compound  space group  system  theory  remark  result
TiZn3–diamond(001) interface  -  -  ML-DFT-r2SCAN  -  interfacial energy 3.4 J m-2
Ag2ZnSiS4(010) with a RuO2(110) overlayer, coincidence cell 2  -  -  ML-r2SCAN+rVV10 with HSE06 band edges  this method failed a lab check  n-type Schottky barrier 2.1 eV
orthorhombic Pt2NiMo2  #71  migration of the platinum interstitial, path: the easiest  ML-r2SCAN on a learned potential's paths  -  diffusion energy barrier 0.9 eV
InAs/In0.8125Al0.125Ga0.0625P heterostructure, coherently strained to (110)-oriented InP  -  -  ML-HSE06 + SOC  this method failed a lab check  conduction band offset of the second layer with respect to the first layer 0.5 eV
film of Tc on a-Al2O3  -  -  ML-DFT-r2SCAN  a learned potential made the glass; this method failed a lab check  EWF 4.2 eV
cubic Hg3MgSe4  #215  hydrogen interstitial (H_i)  an ML model of the study of a defect (r2SCAN+rVV10, against HSE06's band edges)  further charges may be stable  energy of formation of the defect with the Fermi energy at the gap centre, in the growth limit that favours it 0.8 eV
RbKTe  Pnma  -  ML-r2SCAN+rVV10  without LO-TO splitting  highest phonon wavenumber at q = 0 (without LO–TO splitting) 126 1/cm
MgSiN2(010)/SrTe(100) interface  -  -  ML-r2SCAN+rVV10  this method failed a lab check  work of separation (WoS) 0.6 J m-2